Estimates for ideal, clean interfaces

{"compound": "film of CaBr₂(010) (Pnnm) on RuTe₂(110) (Pa3̄)", "method": "surrogate r²SCAN+rVV10", "ideal work of separation (W_sep) [J m⁻²]": 0.7}
{"compound": "I41/amd Sn(100) on Cmc21 Mg2PN3(100)", "method": "surrogate r²SCAN+rVV10", "remark": "this method failed a lab check: work of separation", "ideal work of separation (W_sep) [J m⁻²]": 0.8}
{"compound": "film of BaO₂(001) (I4/mmm) on Ba₄As₂O(001) (I4/mmm)", "method": "surrogate r²SCAN+rVV10", "ideal work of separation (W_sep) [J m⁻²]": 0.7}
{"compound": "film of NbB(010) (Cmcm) on Ta₄AlC₃(0001) (P6₃/mmc)", "method": "surrogate r²SCAN+rVV10", "ideal work of separation (W_sep) [J m⁻²]": 4.8}